Estimated by a model fitted to DFT

estimated r2SCAN+rVV10 predicts that orthorhombic Cu3Ge(001) grown on hexagonal YCu5(10-10) has an ideal work of separation of 3.21 J m-2.

estimated r2SCAN+rVV10 predicts that cubic NaF(100) grown on orthorhombic GeF2(011) has an ideal work of separation of 0.38 J m-2.

estimated r2SCAN+rVV10 gives tetragonal Cu2S(101) grown on cubic AlAs(100) an ideal work of separation of 1.25 J m-2.

estimated r2SCAN+rVV10 predicts that I4/mmm ZrH2(101) on P-6m2 WC(10-10) has an ideal work of separation of 3.74 J m-2.